Machine-learning estimates, not calculations

When the +2 state of mobile interstitial Fe in Si (Fd-3m) (diamond-cubic) is calculated with estimated HSE06, the diffusion barrier is 0.82 eV.

We ran ML-r2SCAN on H_i in Pt (Fm-3m) (fcc) and found that its migration barrier is 0.6 eV.

When Sr(Zn) diffusing via V(Zn) with charge -2 in ZnO (wurtzite) is calculated with estimated r2SCAN, the migration barrier is 1.48 eV.

When Ta_Si bound to a nearest-neighbour Si vacancy carrying total charge +2 in 3C-SiC is calculated with ML-r2SCAN, the kinetic barrier to long-range diffusion is 4.84 eV.

When interstitial Pd carrying total charge +1 in AlN (wurtzite) is calculated with ML-r2SCAN, the activation energy for migration is 0.89 eV.

When diffusing Zr interstitials, q = +4 in YOF (rhombohedral) is calculated with surrogate HSE06, the activation energy for migration is 2.12 eV.

We ran ML-HSE06 on Cr_int, q = +3 in CaF2 (Fm-3m) (fluorite-type) and found that its kinetic barrier to long-range diffusion is 2.3 eV.

When the +3 state of La in interstitial configuration in rhombohedral LiTaO3 is calculated with ML-estimated r2SCAN, the migration barrier is 3.06 eV.

When the interstitial Nb atom in charge state +3 in ZnTe (zinc-blende) is calculated with surrogate r2SCAN, the migration energy is 1.47 eV.

When As on interstitial sites in the -1 charge state in zircon, ZrSiO4 is calculated with ML-predicted HSE06, the migration barrier is 0.67 eV.

When Te migration by the interstitial mechanism in Cu2O (Pn-3m) (cuprite, charge 0) is calculated with ML-estimated HSE06, the kinetic barrier to long-range diffusion is 0.42 eV.

When mobile interstitial Lu [+3] in GaSb (zinc-blende) is calculated with estimated r2SCAN, the migration barrier is 1.41 eV.

When I interstitial in the -1 charge state in MoS2 (P63/mmc) (bulk 2H) is calculated with ML-HSE06, the hopping barrier for long-range diffusion is 1.1 eV.

When the Br_O–V_O complex with charge +1 in Ga2O3 (β-phase) is calculated with ML-predicted r2SCAN, the rate-limiting migration barrier is 3.6 eV.

When P_Ge bound to a nearest-neighbour Ge vacancy in charge state -1 in germanium is calculated with estimated HSE06, the migration barrier is 1.58 eV.

We ran ML-predicted HSE06 on W_Ge–V_Ge pair in the -2 charge state in GeO2 (P42/mnm) (rutile) and found that its kinetic barrier to long-range diffusion is 3.54 eV.